Estimates, from a fitted model

For each compound: ML-estimated formation enthalpy [eV/atom]; ML-estimated volume per atom [Å³]
Tl2NaCeCl6 = -1.96 29.8
KBrCl2 = -1.19 30.3
Fe2O4F = -1.47 10.80
Na3Ga2 = -0.11 24.6
Li2N2O4 = -1.00 11.09
Y2BeS4 = -2.03 21.8
Tl2PtBr8 = -0.58 31.6
VS3 = -0.83 17.84
FeTe2AuI2 = -0.18 30.9
CsC3 = 0.11 24.5
Ga4C3 = 0.16 12.69
Tm6Mg2Se11 = -1.95 26.3
Mn3Fe2O8 (#12) = -1.87 10.66
K2PtI4 = -1.06 41.5
Ga2Sn = -0.02 22.3
BaCd3Ni2As4 = -0.47 21.4
lithium hexafluoroferrate(III) = -2.95 10.23
SrH2O2 = -2.01 11.96
InNiCl5 = -1.18 23.9
Sr3S4 = -2.05 25.9
Eu2Gd3W2Br3O11 = -2.98 16.60
Cu2NI = 0.22 19.65
LiC3 = 0.05 10.05
Ba2SO3 = -2.67 19.28